compound; space group; theory; result
K2GeSe3; Cc; ML-r²SCAN shifted to the HSE06 gap; static index of refraction (electronic only) 2.13
Cu4RuS4; I-42m; ML-r²SCAN; B/G 2.50